Estimated by a model fitted to DFT

According to ML-estimated r2SCAN+rVV10, TiAl(101) on top of ZnF2(110) (remark: this method failed a lab check: a work of adhesion's change between two substrates) has a W_sep of 1.17 J m⁻². At the ML-estimated r2SCAN+rVV10 level, Co2MnSi(110) grown on TbMg(100) shows a W_sep of 3.05 J m⁻².